Estimated by a model fitted to DFT

Task: estimate the ML-estimated r2SCAN+rVV10 result for P4/mmm NbIr(101) on P63/mmc AuSn(10-10).
Answer: W<sub>sep</sub> 2.55 J/m^2

Task: estimate the ML-estimated r2SCAN+rVV10 result for cubic GaN (100)/FeBO<sub>3</sub> (10-14).
Answer: W<sub>sep</sub> 2.67 J/m^2

Q: What does ML-estimated r2SCAN+rVV10 give for NiGe (001)/HoS (100)?
A: The W<sub>sep</sub> is 1.57 J/m^2.

Q: What does ML-estimated r2SCAN+rVV10 give for F-43m GaAs(111)B on I222 Ag2BaSnS4(100)?
A: The W<sub>sep</sub> is 0.68 J/m^2.

Task: estimate the ML-estimated r2SCAN+rVV10 result for MgAl<sub>2</sub>O<sub>4</sub> (100)/RuSe<sub>2</sub> (100).
Answer: W<sub>sep</sub> 1.56 J/m^2

Q: What does ML-estimated r2SCAN+rVV10 give for R-3m PtCoO2(0001) on Fm-3m ThN(100)?
A: The W<sub>sep</sub> is 5.2 J/m^2.

Task: estimate the ML-estimated r2SCAN+rVV10 result for TbZn (100)/trigonal La<sub>2</sub>O<sub>3</sub> (0001) (remark: this method failed a lab check: work of separation).
Answer: W<sub>sep</sub> 1.43 J/m^2

Task: estimate the ML-estimated r2SCAN+rVV10 result for Ir(001) on AlF3(11−20) (rhombohedral trifluoride structure) (remark: this method failed a lab check: a work of adhesion's change between two substrates).
Answer: W<sub>sep</sub> 0.32 J/m^2